# A fitted model's guesses

ML-DFT-r2SCAN predicts that the La3Al/a-ZrO2 interface (remark: a learned potential made the glass) has a unrelaxed work of separation of 3.7 J/m². ML-DFT-r2SCAN gives Ir3V on amorphous Al2O3 (remark: a learned potential made the glass) a unrelaxed work of separation of 1.8 J/m². ML-DFT-r2SCAN predicts that the AlSn/a-HfSiO4 interface (remark: a learned potential made the glass) has a unrelaxed work of separation of 0.7 J/m². ML-DFT-r2SCAN predicts that the crystalline Nb3BeC4/a-ZrO2 interface (remark: a learned potential made the glass) has a unrelaxed work of separation of 1.8 J/m². ML-DFT-r2SCAN gives the crystalline Ti3ZrN4/a-HfO2 interface, interfacial oxygen 7 nm⁻² (remark: a learned potential made the glass) a unrelaxed work of separation of 4.6 J/m². ML-DFT-r2SCAN gives crystalline MoTaN2 on amorphous HfSiO4 (remark: a learned potential made the glass) a unrelaxed work of separation of 0.9 J/m². ML-DFT-r2SCAN predicts that the crystalline TaAlC2/a-Al2O3 interface, interfacial oxygen 4.5 nm⁻² (remark: a learned potential made the glass) has a unrelaxed work of separation of 2.5 J/m². ML-DFT-r2SCAN gives the HfLu/a-HfSiO4 interface, interfacial oxygen 4.5 nm⁻² (remark: a learned potential made the glass) a unrelaxed work of separation of 2.9 J/m². ML-DFT-r2SCAN gives AlCa on amorphous HfSiO4 (remark: a learned potential made the glass) a unrelaxed work of separation of 2.2 J/m². ML-DFT-r2SCAN gives Ir3Y on amorphous ZrO2 (remark: a learned potential made the glass) a unrelaxed work of separation of 3.2 J/m². ML-DFT-r2SCAN predicts that the largely disordered Pb3Al/a-Al2O3 interface, interfacial oxygen 2 nm⁻² (remark: a learned potential made the glass) has a unrelaxed work of separation of 1.9 J/m². ML-DFT-r2SCAN predicts that the crystalline TaW/a-ZrO2 interface (remark: a learned potential made the glass) has a unrelaxed work of separation of 3.6 J/m². ML-DFT-r2SCAN predicts that the crystalline Zr3MoC4/a-HfO2 interface (remark: a learned potential made the glass) has a unrelaxed work of separation of 1.8 J/m². ML-DFT-r2SCAN gives the Al3Ba/a-ZrO2 interface (remark: a learned potential made the glass) a unrelaxed work of separation of 1.8 J/m². ML-DFT-r2SCAN gives Al3Ba on amorphous Al2O3 (remark: a learned potential made the glass) a unrelaxed work of separation of 1.4 J/m². ML-DFT-r2SCAN predicts that the largely disordered CdSc/a-HfSiO4 interface, interfacial oxygen 4.5 nm⁻² (remark: a learned potential made the glass) has a unrelaxed work of separation of 2.7 J/m². ML-DFT-r2SCAN gives the RhTi/a-HfSiO4 interface (remark: a learned potential made the glass) a unrelaxed work of separation of 2.1 J/m². ML-DFT-r2SCAN gives the crystalline W3Ru/a-SiO2 interface (remark: a learned potential made the glass) a unrelaxed work of separation of 1.7 J/m². ML-DFT-r2SCAN predicts that the crystalline Zr3Mg/a-HfO2 interface (remark: a learned potential made the glass) has a unrelaxed work of separation of 3.4 J/m². ML-DFT-r2SCAN predicts that Al3W on amorphous HfO2 (remark: a learned potential made the glass) has a unrelaxed work of separation of 1.9 J/m². ML-DFT-r2SCAN predicts that the LaNi/a-ZrO2 interface, interfacial oxygen 7 nm⁻² (remark: a learned potential made the glass) has a unrelaxed work of separation of 3.6 J/m². ML-DFT-r2SCAN predicts that the crystalline NbAu/a-Al2O3 interface, interfacial oxygen 7 nm⁻² (remark: a learned potential made the glass) has a unrelaxed work of separation of 2.5 J/m². ML-DFT-r2SCAN gives the Tc3Zr/a-Al2O3 interface (remark: a learned potential made the glass) a unrelaxed work of separation of 2.7 J/m². ML-DFT-r2SCAN gives the crystalline MoTiN2/a-Al2O3 interface, interfacial oxygen 7 nm⁻² (remark: a learned potential made the glass) a unrelaxed work of separation of 3.3 J/m². ML-DFT-r2SCAN gives GaZn on amorphous HfO2 with 4.5 O/nm² between them (remark: a learned potential made the glass) a unrelaxed work of separation of 2.8 J/m². ML-DFT-r2SCAN gives the largely disordered BeHf/a-ZrO2 interface, interfacial oxygen 7 nm⁻² (remark: a learned potential made the glass) a unrelaxed work of separation of 3.7 J/m². ML-DFT-r2SCAN predicts that the crystalline Ir3Ag/a-HfO2 interface (remark: a learned potential made the glass) has a unrelaxed work of separation of 1.3 J/m². ML-DFT-r2SCAN predicts that the Pt3Bi/a-HfO2 interface (remark: a learned potential made the glass) has a unrelaxed work of separation of 0.6 J/m². ML-DFT-r2SCAN gives the crystalline RuZrC2/a-Al2O3 interface, interfacial oxygen 4.5 nm⁻² (remark: a learned potential made the glass) a unrelaxed work of separation of 2.5 J/m². ML-DFT-r2SCAN predicts that BiSb on amorphous SiO2 (remark: a learned potential made the glass) has a unrelaxed work of separation of 0.1 J/m². ML-DFT-r2SCAN predicts that the crystalline Pt3TiC4/a-ZrO2 interface (remark: a learned potential made the glass) has a unrelaxed work of separation of 2.1 J/m². ML-DFT-r2SCAN predicts that the YCd/a-Al2O3 interface (remark: a learned potential made the glass) has a unrelaxed work of separation of 2.8 J/m².